Throughout this document, values are a machine-learned model's estimates of what the named functional would produce, not calculations or measurements. Some random noise has been added.

We consider the Ti_i defect in the interfacial region of PtGe/Si(001) (remark: an idealized interface), for which the surrogate DFT-r2SCAN interface segregation energy (referenced to the dopant inside the semiconductor, negative if the best interface site attracts it) is about -1.9 eV.
Estimated overall binding energy for the SBe3V complex in Si (remark: all defects neutral) (surrogate DFT-HSE06): 7.57 eV.
The surrogate DFT-HSE06 prediction for the binding energy (positive if they attract) (between neutral defects) of the Ni_i–Fe_Si complex in Si (silicon) is 1.71 eV.
This section concerns the Sb_Si substitutional defect in the interfacial region of WB2/Si(111) (remark: an idealized interface), whose segregation energy (final minus initial energy as the dopant leaves the semiconductor interior for the best interface site) in surrogate DFT-r2SCAN is about -1.3 eV.
